Estimated by a model fitted to DFT

Calculations on the (As(Zr)–Li(Zr)) defect complex in monoclinic zirconium oxide (P2₁/c, no. 14) with surrogate HSE06 hybrid DFT (remark: shallow levels aren't counted) yield a (0/−2) thermodynamic transition level below the conduction band edge of 3.6 eV.

Calculations on the (Ga(O)–Kᵢ) defect complex in bixbyite yttrium(III) oxide with ML-HSE06 hybrid DFT (remark: shallow levels aren't counted) yield a (+6/+4) thermodynamic transition level below the conduction band edge of 4.14 eV.

With ML-HSE06 hybrid DFT, we obtain for the (Te(As)–Zr(Ga)) defect complex in zincblende gallium(III) arsenide (remark: shallow levels aren't counted) a (+2/0) thermodynamic transition level below the conduction band edge of 0.15 eV.

With surrogate HSE06 hybrid DFT, we obtain for the (Ta(C)–Liᵢ) defect complex in 4H-carborundum (remark: shallow levels aren't counted) a (+2/+1) thermodynamic transition level below the conduction band edge of 1 eV.

Calculations on the (Ni(Al)–Ta(Al)) defect complex in alpha-aluminium oxide with ML-estimated HSE06 hybrid DFT (remark: shallow levels aren't counted) yield a (+1/0) thermodynamic transition level below the conduction band edge of 3.07 eV.

With surrogate HSE06 hybrid DFT, we obtain for Ba on Si's site next to Sn on Si's site in α-quartz SiO2 (P3221) (remark: shallow levels aren't counted) a (+1/0) thermodynamic transition level below the conduction band edge of 6.63 eV.

Calculations on Hf on O's site next to Nb on Hf's site in monoclinic HfO2 (P21/c) with ML-estimated HSE06 hybrid DFT (remark: shallow levels aren't counted) yield a (+1/0) thermodynamic transition level below the conduction band edge of 1.77 eV.

Calculations on the (C(O)–Sn(Ge)) defect complex in rutile germanium oxide with surrogate HSE06 hybrid DFT (remark: shallow levels aren't counted) yield a (+2/0) thermodynamic transition level below the conduction band edge of 1.83 eV.

With ML-predicted HSE06 hybrid DFT, we obtain for the (Mg(C)–Sc(C)) defect complex in carbon (Fd-3m, no. 227) (remark: shallow levels aren't counted) a (0/−1) thermodynamic transition level below the conduction band edge of 2.72 eV.